Output of a DFT surrogate for possibly hypothetical materials (not calculations):

[ML-r2SCAN] Cr3K3O8Ti in #166: optical permittivity ε_opt = 4.23
[ML-r²SCAN and r²SCAN+rVV10] ordered ZnTe0.8Se0.2 in #156: optical permittivity ε_opt = 7.35
[ML-r2SCAN] ordered MgTe0.0625Se0.5S0.4375 in #121: r2SCAN-calculated ε_inf = 4.14
[ML-r2SCAN] NbBi3C3O13 in Cmm2: optical permittivity ε_opt = 4.53
[ML-r²SCAN+U and HSE06] CoO8P2W in #11: optical permittivity ε_opt = 3.25
[ML-r2SCAN] thallium bromide in #225: r2SCAN-calculated ε_inf = 4.63
[ML-HSE06] Cd3Sb3Se2S4Br3 in C2/m: optical permittivity ε_opt = 7.49
[ML-r2SCAN] Ir3O12Y4 in #2: r2SCAN-calculated ε_inf = 8.6
[ML-HSE06] orthorhombic calcium fluoride: optical permittivity ε_opt = 2.26
[ML-r2SCAN] ordered SrZr0.5Ti0.5B2O6 in #2: r2SCAN-calculated ε_inf = 3.45
[ML-r2SCAN] AsCaNaO4 in #159: r2SCAN-calculated ε_inf = 2.72
[ML-r²SCAN+U and HSE06] F6MnSb in #2: optical permittivity ε_opt = 2.43